V$_6$AuSi [#200] by ML-r2SCAN → bulk modulus 170 GPa
Cr3Fe on amorphous HfO2 by ML-r2SCAN (remark: a learned potential made the glass) → unrelaxed work of separation 3.01 J/m²
K$_6$TeO$_6$ [#148] by ML-r2SCAN → predicted band gap 2.32 eV
TaPd3 on N-terminated diamond(111) by ML-r2SCAN with HSE06 band edges (remark: this method failed a lab check) → electron barrier 0.96 eV
Hf(0001) on Ti2N(101) (anti-rutile structure) by ML-r2SCAN+rVV10 (remark: this method failed a lab check) → work of separation 3.71 J/m²
NH4LiSeO4 [Pna21] by ML-r2SCAN → mean lattice thermal conductivity with one isotope of each element at 300 K by the Boltzmann equation in r2SCAN 1.44 W/(m K)
CrP$_4$O$_{11}$ [#14], Cr vacancy hopping, ion charge: 2, path: the easiest by ML-r2SCAN+U on a learned potential's paths → migration barrier 2.11 eV
Y$_2$Pt$_2$Si [#15], (001)-oriented surface by ML-BEEF-vdW, on RPBE's structures → adsorption energy of H by BEEF-vdW -0.48 eV
InAl3P4 [P-43m], Mg on In's site by ML-r2SCAN with HSE06 band edges (remark: further charges may be stable) → transition level above valence band (+1/0) 0.01 eV
Ca$_3$Mg$_3$In$_8$ [#71] by ML-r2SCAN → shear modulus 23.9 GPa
RuAl (110) on MoO$_3$ (100) by ML-r2SCAN+rVV10 with HSE06 band edges → electron barrier 0.34 eV
CaNi$_5$Ge$_2$ [#71] by ML-r2SCAN → plasma frequency 3.59 eV
amorphous Ge76La24 oxynitride with 39% N by ML-r2SCAN with HSE06's shift (remark: a learned potential made the glass; this method failed a lab check) → predicted Tauc gap 3.64 eV
Y$_4$CNSe$_2$ [#10], (10$\bar{1}$)-oriented surface by an ML model of the study of adsorption in HSE06+D4 (starting from r2SCAN's structures) → adsorption energy of O by HSE06+D4 -1.55 eV
Li$_8$Mn$_3$Ti$_4$O$_{15}$ [#4] by ML-r2SCAN+U → predicted band gap 2.05 eV
CoGa$_3$–Si (111) interface by ML-r2SCAN with HSE06 band edges (remark: this method failed a lab check) → electron barrier 0.56 eV